Rough figures, taken from calculations and perturbed at random

| Crystal | Symmetry | System | Method | Transition level above valence band (+2/+1) [eV] |
|---|---|---|---|---|
| hafnium dioxide | No. 29 | Si-Ta pair (SiHf–TaHf) | approximate HSE06 | 0.9 |